{"compound": "Ba2ZnCoO2Se2", "space_group": "P3m1", "method": "ML-r²SCAN", "E(VB) − E(VB−1) in the spin channel of the valence-band maximum [eV]": 0.01}